Calculated results with some random noise added

| Compound | Symmetry | Case | Theory | Remark | Result |
|---|---|---|---|---|---|
| α-quartz SiO2 | P3221 | Hf on Si's site next to interstitial O | approximate HSE06 hybrid DFT | Hf_Si–O_i(+1) is lower with its parts further apart | trap level Et − Ev (+/0) 1.34 eV |
| monoclinic hafnium dioxide | - | (Ba_Hf + Nb_Hf) complex | approximate HSE06 hybrid DFT | the host may rearrange around Ba_Hf–Nb_Hf(+2); a lower state of Ba_Hf–Nb_Hf(+2) may be missing; the host may rearrange around Ba_Hf(+1); a lower state of Ba_Hf(+1) may be missing | complex binding energy (energy released on pairing) for Fermi level at the host's own trapped hole's level 0.42 eV |
| wurtzite GaN | P63mc | C on N's site next to C on N's site | approximate HSE06 hybrid DFT | C_N–C_N(+4) may not be converged; the host may rearrange around C_N–C_N(+4); the host may rearrange around C_N(+3) | complex binding energy (energy released on pairing) for (C_N-C_N)⁴⁺ formed from C_N⁺ + C_N³⁺ 2.49 eV |
| α-aluminium oxide | - | (Cl_O + V_O) complex | approximate HSE06 hybrid DFT | the host may rearrange around Cl_O–v_O(-2); a lower state of Cl_O–v_O(-2) may be missing; the host may rearrange around Cl_O(-1) | complex binding energy (energy released on pairing) for (Cl_O-V_O)²⁻ formed from Cl_O⁻ + V_O⁻ 2.22 eV |